At the ML-r²SCAN with hybrid band edges level, an a-ScTmO₃/1L-WS₂ gate stack (remark: a learned potential made the glass; this method failed a lab check; 4f levels left out) shows a CBO (insulator relative to the semiconductor) of 2.82 eV.

According to ML-r2SCAN, Y3Ag3Co8 [Immm] has a bulk modulus B of 114 GPa.

According to an ML model of the study of adsorption in HSE06 (starting from r²SCAN+rVV10's structures), the (10-12) surface of Ga2La3Ge [P63/mmc] has a S adsorption energy (HSE06) of -2.98 eV.

According to ML-r²SCAN+U, AgCo₂CsO₄ [P6₃mc] has a bulk modulus B of 135 GPa.

At the ML-r²SCAN with HSE06's shift level, a-Al₂₈.₄La₁₁.₆O₆₀ (remark: a learned potential made the glass; this method failed a lab check) shows a predicted E_Tauc of 6.05 eV.

According to ML-HSE06 with spin-orbit coupling where it matters, over all directions, MnSiP₅ [Cm] has an electron effective mass of 0.82 m₀.

According to ML-r2SCAN, Sn and Ge on each other's sites in Ru2GeSn [Fm-3m] (charge: 0) has a site-exchange energy for two neighboring atoms of 0.22 eV.

At the ML-r²SCAN+rVV10 level, I4/mmm Sr2TiO4(110) on R3m InSe(0001) (remark: this method failed a lab check) shows a W_sep of 0.31 J m⁻².

At the ML-r2SCAN level, Ca₂SiO₄ [P4/mmm] shows a valence-band hole effective mass of 1.50 m₀.

At the ML-r2SCAN level, a stack with a mixed oxide of tungsten (75%) and vanadium (25%) between amorphous SiO₂ and amorphous HfO₂ (remark: a learned potential made the glass; this method failed a lab check; the HfO2 is largely crystalline) shows a threshold-voltage change (ΔV_TH) of -0.213 V.

According to ML-r²SCAN+rVV10, RuRbBr₆ [R3̄m] has a formation enthalpy of -0.73 eV/atom.

At the ML-r2SCAN level, amorphous Si55Sr30Sm15 oxide (remark: a learned potential made the glass) shows a predicted electronic gap counting tail states of 4.42 eV.

According to ML-r2SCAN, Pt on N-terminated diamond(001) has an interface energy of 4.17 J m⁻².

At the ML-r2SCAN level, Ag₃Cu₄GaHf₄ [P6₃mc] shows an unscreened plasma frequency of 2.46 eV.

According to ML-r²SCAN+rVV10, TbRbS₂ [Pmma] has a valence-band hole effective mass of 0.95 m₀.

According to ML-r2SCAN, Sc₃SiTe₂ [Immm] has an electrical resistivity at 300 K of 26.2 μΩ·cm.